Estimates from a network trained on simulations for materials that may not exist

| crystal | symmetry | theory | result |
|---|---|---|---|
| trigonal Pt₃CuMg₄Cl₂O₁₀ | P3 | ML-r2SCAN and HSE06 | electronic dielectric constant 4.3 |
| tetragonal VTaAg₆O₈ | P4̄m2 | ML-r2SCAN and r2SCAN+rVV10 | electronic dielectric constant 5.0 |
| orthorhombic ScCuEuS₃ | Cmcm | ML-DFT-r2SCAN | r2SCAN high-frequency relative permittivity 9 |
| monoclinic ZrLu₂O₅ | C2/m | ML-DFT-r2SCAN | electronic dielectric constant 4.0 |
| monoclinic Zn₆Ba₅TlLi₅K₆GeF₃₆ | Cm | ML-DFT-r2SCAN | r2SCAN high-frequency relative permittivity 2.5 |
| monoclinic CrCuSrSe₃ | P2₁/m | ML-DFT-r2SCAN | electronic dielectric constant 9 |
| monoclinic V₂Mg₃CaBaSi₄O₁₈ | Cm | ML-DFT-r2SCAN | r2SCAN high-frequency relative permittivity 3.1 |
| trigonal CdSbAsO₆ | P3̄1c | ML-DFT-r2SCAN | r2SCAN high-frequency relative permittivity 3.8 |
| trigonal ScAgSe₂ | P3̄m1 | ML-DFT-r2SCAN | r2SCAN high-frequency relative permittivity 10 |
| hexagonal ThGa₆Te₈ | P6₃/mmc | ML-DFT-r2SCAN | r2SCAN high-frequency relative permittivity 9 |
| Cd2V2O7 | I41md | ML-HSE06, on the structure from r2SCAN+U | electronic dielectric constant 4.0 |
| trigonal InCaNaF₆ | P321 | ML-DFT-r2SCAN | electronic dielectric constant 2.0 |
| Ba5Y8Ge4O21 | I4/m | ML-r2SCAN+U and HSE06 | electronic dielectric constant 4.2 |
| AlGeVO6 | P42nm | ML-DFT-r2SCAN | r2SCAN high-frequency relative permittivity 6.0 |
| K2Cu(H2P2O7)2·2H2O | P-1 | ML-DFT-HSE06 | electronic dielectric constant 2.3 |
| monoclinic RuGa₂O₅ | C2/m | ML-DFT-HSE06 | electronic dielectric constant 4.7 |
| monoclinic ErCl₃ | C2/m | ML-r2SCAN and r2SCAN+rVV10 | electronic dielectric constant 2.8 |
| rhombohedral Mn₂SiO₄ | R3̄ | ML-DFT-r2SCAN | electronic dielectric constant 3.2 |
| tetragonal Al₂AgAsS₂ | I4̄m2 | ML-HSEsol | electronic dielectric constant 5.9 |
| rhombohedral InAsO₃ | R3m | ML-DFT-r2SCAN | r2SCAN high-frequency relative permittivity 3.5 |
| orthorhombic Zr₂K₂O₅ | Pnna | ML-DFT-HSE06 | electronic dielectric constant 3.3 |
| monoclinic C₄H₆BCrF₅N₂ | C2/c | ML-r2SCAN+rVV10 and HSE06 | electronic dielectric constant 2.4 |
| rhombohedral BeZn₃Se₄ | R3m | ML-DFT-r2SCAN | electronic dielectric constant 6.1 |
| monoclinic Lu₂Gd₇B₂₁O₄₅ | P2₁/c | ML-DFT-r2SCAN | r2SCAN high-frequency relative permittivity 3.3 |